Neural-network predictions for real and hypothetical materials (not calculations)

the interface of Hg₀.₀₆₂₅Cd₀.₈₁₂₅Mg₀.₁₂₅S₀.₁₂₅Se₀.₈₇₅ with Mg₀.₁₂₅Zn₀.₈₇₅Te on GaAs(001) was studied in ML-HSE06 with spin–orbit coupling (remark: this method failed a lab check), where its valence band discontinuity ΔEv (positive if higher in Hg₀.₀₆₂₅Cd₀.₈₁₂₅Mg₀.₁₂₅S₀.₁₂₅Se₀.₈₇₅) equals -1.0 eV. Tin at an interstitial site in Sc₂Te₃ (space group #70) was studied in an ML model of the study of a defect (r2SCAN+rVV10, against HSE06's band edges) (remark: further charges may be stable), where its defect formation energy at mid-gap under the most favorable growth conditions equals 1.1 eV.